Estimates for ideal, clean interfaces

Formula	Functional	Remark	Work of separation [J/m2]
HoS (100) deposited on WN (10-12)	ML-predicted r2SCAN+rVV10	-	2.6
In(101) on PbF2(110) (fluorite structure)	ML-predicted r2SCAN+rVV10	this method failed a lab check: a work of adhesion's change between two substrates	0.4
Na (100) deposited on CaHI (001)	ML-predicted r2SCAN+rVV10	this method failed a lab check: work of separation	0.2
Pd4Se (100) deposited on CoSn2 (110)	ML-predicted r2SCAN+rVV10	-	3.1
interface between Ni (111) and rhombohedral oxyfluoride-structured YOF (0001)	ML-predicted r2SCAN+rVV10	this method failed a lab check: a work of adhesion's change between two substrates	0.6
interface between Au (111) and FeB-structured ZrSi (111)	ML-predicted r2SCAN+rVV10	this method has passed no lab check, and failed one on pairs that react	2.8
interface between Sb (0001) and scheelite-structured CaMoO4 (001)	ML-predicted r2SCAN+rVV10	this method failed a lab check: a work of adhesion's change between two substrates	0.3
SrMoO4 (001) deposited on AgIn5Se8 (001)	ML-predicted r2SCAN+rVV10	-	0.3
Co2AlSi2 (0001) deposited on Ir (111)	ML-predicted r2SCAN+rVV10	-	4.6
DyH2 (110) deposited on SrZrN2 (10-14)	ML-predicted r2SCAN+rVV10	this method failed a lab check: work of separation	1.1
P63/mcm Hf5Si3(0001) on P4/mmm TiAl(110)	ML-predicted r2SCAN+rVV10	-	3.2
LaRh (010) deposited on Ni2B (101)	ML-predicted r2SCAN+rVV10	-	3.1
P-62m Pd2Ge(11-21) on R-3m LiCoO2(0001)	ML-predicted r2SCAN+rVV10	this method failed a lab check: work of separation	1
AuSn (10-10) deposited on Zr3Si (100)	ML-predicted r2SCAN+rVV10	-	2.9
BaI2 (101) deposited on Gd3GaO6 (110)	ML-predicted r2SCAN+rVV10	-	0.7
Pd3Sn (111) deposited on YSe (100)	ML-predicted r2SCAN+rVV10	-	1.9
DyH2 (111) deposited on LaNi2 (100)	ML-predicted r2SCAN+rVV10	-	1.8
Fm-3m Co2FeAl(111) on C2/m BaBiO3(001)	ML-predicted r2SCAN+rVV10	this method failed a lab check: work of separation	2.2
Bi4Se3 (0001) deposited on LaZn5 (0001)	ML-predicted r2SCAN+rVV10	-	1.3
MgB2 (10-11) deposited on ScPtSb (110)	ML-predicted r2SCAN+rVV10	this method failed a lab check: work of separation	2
CaTi2O4 (001) deposited on RuSb2 (101)	ML-predicted r2SCAN+rVV10	this method failed a lab check: work of separation	1.7
NbIr (110) deposited on Pd20Te7 (11-20)	ML-predicted r2SCAN+rVV10	-	3.7
Ni2In3 (0001) deposited on Al4C3 (0001)	ML-predicted r2SCAN+rVV10	this method failed a lab check: work of separation	0.8
YAg (111) deposited on zinc-blende BN (111)B	ML-predicted r2SCAN+rVV10	this method failed a lab check: work of separation	3.6